Properties predicted by machine learning (not simulated directly):

formula, symmetry, method, remark, result
tetragonal CaCr3O4I3, "I4mm, tetragonal", ML-r²SCAN+rVV10, -, CBM effective mass 1.84 mₑ
orthorhombic Sc8CoAu2, "Cmcm, orthorhombic", ML-r²SCAN, -, G-modulus 35.6 GPa
"non-crystalline As-Se-Si (45 at.% Se and 10 at.% Si, balance As)", -, ML-r²SCAN+D3, a learned potential made the glass, predicted band gap excluding tail states 1.72 eV
a-HfO2–Re3Fe interface, -, ML-r²SCAN, a learned potential made the glass, W_sep (unrelaxed) 2.75 J/m2